{"compound": "La7ScMnPd7", "space_group": "I4/m", "method": "ML-DFT (PBEsol)", "intrinsic resistivity at 300 K [μΩ-cm]": 68}
{"compound": "Ba2SrAl2P4", "space_group": "C2/m", "method": "ML-r²SCAN and r²SCAN+rVV10", "static εr": 15.9}
{"compound": "BiF5", "space_group": "I4/m", "system": "Sn on Bi's site", "method": "ML-HSE06 hybrid DFT", "remark": "further charges may be stable", "charge-state transition level (+1/0) referenced to the VBM [eV]": 1.14}
{"compound": "RaLuHO2", "space_group": "Imma", "method": "ML-r2SCAN meta-GGA", "bulk modulus B0 [GPa]": 92}
{"compound": "non-crystalline Se0.63Sn0.37", "method": "ML-r²SCAN+rVV10", "remark": "a learned potential made the glass", "Young's modulus [GPa]": 24.7}
{"compound": "K3VO3S", "space_group": "P21/m", "system": "Ba_K center, in the growth that favours it most", "method": "ML-r²SCAN with HSE06 band edges", "remark": "further charges may be stable", "formation energy with the Fermi level at midgap [eV]": -0.34}
{"compound": "KCa4As3", "space_group": "P4/mmm", "method": "ML-r²SCAN+rVV10", "mh [m0]": 1.45}
{"compound": "RbVO2(SO4)", "space_group": "Pbcm", "system": "As_O center", "method": "an ML model of the study of a defect (r²SCAN, against HSE06's band edges)", "remark": "further charges may be stable", "ΔEf of the defect at midgap under optimal growth conditions for its formation [eV]": 3.10}
{"compound": "SrZrSi3N6", "space_group": "P31", "method": "ML-r2SCAN meta-GGA", "CBM effective mass [m0]": 1.65}
{"compound": "AlAsP (P content 12.5%)/ZnS0.75Se0.0625Te0.1875 heterojunction, pseudomorphic on In0.6875Al0.3125P(110)", "method": "ML-HSE06+SOC", "remark": "this method failed a lab check", "valence band lineup (first layer measured from the second layer) [eV]": 0.31}
{"compound": "AlAsSb (Sb content 43.75%)/CdMgSe (Cd content 50%) heterojunction, pseudomorphic on GaSb(001)", "method": "ML-HSE06+SOC", "remark": "this method failed a lab check", "valence band lineup (first layer measured from the second layer) [eV]": 1.39}
{"compound": "LaInO3/NaTaO3 on PbHfO3(001)", "method": "an ML model of a dielectric-dependent hybrid+SOC", "remark": "this method failed a lab check", "valence band lineup (first layer measured from the second layer) [eV]": 0.04}